{"formula": "Cs₈TiMo₆O₂₄", "sg": "Fd3̄m", "xc": "ML-r2SCAN", "elastic anisotropy (universal index)": 0.249}
{"formula": "Cu2Ta3S6", "sg": "Cmcm", "xc": "ML-r2SCAN", "electrical resistivity times electron mean free path (ρ·λ) for transport along the best axis [×10⁻¹⁶ Ω m²]": 22.4}
{"formula": "Co₂GaGe₂", "sg": "P3̄m1", "xc": "ML-PBEsol", "tensile modulus [GPa]": 170}
{"formula": "ZrBi₂Se₂", "sg": "R3̄m", "xc": "ML-r2SCAN+rVV10", "volume [Å³/atom]": 29.6}
{"formula": "C₁₀H₁₈Cl₄CoN₂O₂", "sg": "P1̄", "xc": "ML-r2SCAN+rVV10", "hole DOS effective mass [m₀]": 12.8}
{"formula": "SrPa₂O₆", "sg": "Pnma", "xc": "ML-r2SCAN", "F_vib including zero-point energy at 50 K [meV/atom]": 54.5}
{"formula": "Ba₂IrAl₇", "sg": "P4̄m2", "xc": "ML-r2SCAN", "lowest free-carrier plasma energy [eV]": 2.70}
{"formula": "arsenopyrite-type FeAsTe", "xc": "ML-r2SCAN+rVV10", "tensile modulus [GPa]": 234}